{"formula": "trigonal Ge3HfS8", "sg": "P3221, #154", "case": "P_S center, growth conditions giving the lowest defect formation energy", "xc": "ML-r2SCAN with HSE06 band edges", "remark": "further charges may be stable", "formation energy with Fermi level in mid gap [eV]": 1.6}